Estimates, from a fitted model

# ML-estimated average atomic volume [Å³]; ML-estimated thermal conductivity [W/(cm K)]; ML-estimated linear thermal expansion coefficient [10⁻⁶/K]
CaCu3O4: 11.3, 0.054, 13.6
K2SiB4O9 [P21, No. 4]: 12.1, 0.0254, 17.7
Cs3FeCl5: 34, 0.0072, 29.6
Cs3HoCl6: 38, 0.0069, 32.2
Pb2V2Se3O13: 14.1, 0.0112, 15.6
Sr2H3AsO6: 12.4, 0.0190, 15.4
CaSi2K2O6: 14.5, 0.0197, 12.7
CsGa2Cu3: 21, 0.172, 21.6
Ag2HgSiTe4: 30, 0.00498, 8.2
Tm2SeS2: 25, 0.0364, 8.4
YMn2SiGe: 16.6, 0.090, 13.0
TiCo3N2: 9.8, 0.066, 11.6
GdP3H5NO10: 11.0, 0.0199, 14.2
BaSi6H6N2OF2 [P21/c, No. 14]: 14.6, 0.0192, 17.0
Ni4O4N2SBr2: 15.6, 0.0333, 14.8
KH2Ir4Cl5O6: 16.3, 0.0319, 18.2
Na2LiInAs2: 23, 0.0181, 22.9
La2ZnO4: 15.0, 0.0271, 11.7
Ga3Sb5Cl12: 30, 0.0085, 25.1
CaH6C2S4O4 [P21/c]: 14.4, 0.0143, 23.9
P4Sr9S15: 25, 0.0132, 16.7
LiBCl4: 23, 0.0153, 36.1
NaYB2O5: 11.6, 0.0259, 12.1
TmCdW2: 19.4, 0.216, 8.3
Li4Mg(NH2)6: 8.5, 0.0293, 22.5
RbSm3Cr2S8: 22, 0.0097, 14.5
AgNiO3: 10.6, 0.054, 10.6
Ca3Ga2N4: 13.9, 0.0469, 10.2
GaBH3C5NCl8: 19.2, 0.0140, 28.8
LiO2Tl: 12.1, 0.0391, 16.0
AlNaCCl4O: 26, 0.0123, 25.9
LiCoGe: 13.9, 0.175, 17.5